Task: estimate the ML-r²SCAN result for Sr3CoCu3Ni2Ag6 [C2/m].
Answer: bulk modulus B0 72 GPa

Q: What does ML-r²SCAN give for TlBa2Cu2AmO7 [Pmm2]?
A: The bulk modulus B0 is 106 GPa.

Task: estimate the ML-r²SCAN result for Ca8MgCu5Ir [Pm-3m].
Answer: bulk modulus B0 38.6 GPa

Q: What does ML-r²SCAN give for Zn2TiO4 (zinc orthotitanate) [Imma]?
A: The bulk modulus B0 is 174 GPa.

Q: What does ML-r2SCAN+rVV10 give for Tb3As2S [Immm]?
A: The bulk modulus B0 is 91 GPa.

Q: What does ML-r²SCAN give for HfCr2B2 [I4/mmm]?
A: The bulk modulus B0 is 234 GPa.

Task: estimate the ML-r²SCAN result for SrLaB12 [Fmmm].
Answer: bulk modulus B0 168 GPa

Q: What does ML-r²SCAN give for K2NaAlAs2 [Ibam]?
A: The bulk modulus B0 is 25.6 GPa.

Task: estimate the ML-r2SCAN+U+rVV10 result for PTaO5 [P21].
Answer: bulk modulus B0 77 GPa

Task: estimate the ML-r²SCAN result for CaTaC2 [Pnma].
Answer: bulk modulus B0 140 GPa

Q: What does ML-r²SCAN give for Tc4Ag14Sn2Te6Se9 [R3m]?
A: The bulk modulus B0 is 42.5 GPa.

Q: What does ML-r²SCAN give for Ca5Si7 [Cmcm]?
A: The bulk modulus B0 is 59 GPa.

Q: What does ML-r²SCAN give for Y4GeAs3 [Pmm2]?
A: The bulk modulus B0 is 82 GPa.

Task: estimate the ML-r²SCAN result for Hf4AuRhC2 [P-6m2].
Answer: bulk modulus B0 178 GPa

Q: What does ML-GGA-PBEsol give for La2Sc3Ge4 [P2_1/c]?
A: The bulk modulus B0 is 79 GPa.

Q: What does ML-r2SCAN+rVV10 give for BeSb2 [C2/c]?
A: The bulk modulus B0 is 56 GPa.

Task: estimate the ML-r²SCAN result for SrAu2ZnSi [I-4m2].
Answer: bulk modulus B0 83 GPa

Task: estimate the ML-r²SCAN result for Ce2PH4 [R-3m].
Answer: bulk modulus B0 70 GPa

Q: What does ML-r²SCAN give for Ca3Y3Pd20Pt10 [P21/m]?
A: The bulk modulus B0 is 157 GPa.

Q: What does ML-r2SCAN+rVV10 give for Cr7WN8 [Fm-3m]?
A: The bulk modulus B0 is 282 GPa.

Q: What does ML-r2SCAN+U give for BaDy2CoO5 [Immm]?
A: The bulk modulus B0 is 145 GPa.

Task: estimate the ML-r²SCAN result for AgLa15Ge6Te12 [P-31m].
Answer: bulk modulus B0 49.6 GPa

Task: estimate the ML-r²SCAN result for Ti3Ru2MoB4 [Amm2].
Answer: bulk modulus B0 268 GPa

Task: estimate the ML-r²SCAN result for Ba2MgZn4Si3 [P-4m2].
Answer: bulk modulus B0 58 GPa